None of the values below was calculated or measured; each is a machine-learned estimate of what the named method would yield. Some random noise has been added.

The entry for Au(111) in contact with NbSi2(11-21) (C40 structure) across an interface containing S at 0.19 monolayer coverage (remark: not checked against measurements) records the ML-r2SCAN work of separation (relaxed separated slabs minus the joined interface, per unit area, with the impurity on its preferred side) as about 1.0 J/m².
As for an interface holding N at 1.25 monolayer coverage between In(101) and Mo-ended Mo2B(001) (CuAl2 structure) (remark: not checked against measurements), the separation energy per unit area (after relaxation, impurity kept on the side that minimizes the energy) with ML-r2SCAN comes out at 1.1 J/m2.
Modelling the Mg(0001)/W-ended CuAl2-type W2B(001) boundary decorated with a sheet density of 9.2e14 F atoms per cm² (remark: not checked against measurements) with ML-r2SCAN, one finds that the relaxed work of separation is about 2.2 J/m2.
The short answer is that the ML-r2SCAN+rVV10 relaxed work of separation (cost per unit area of detaching the film, with the impurity on the more favourable face) for the Ta(110)/MoSi2(001) (molybdenum disilicide structure) interface with C at 10.9 atoms per nm² (remark: this method has passed no lab check, and failed one on pairs that react) is 2.20 J/m2.
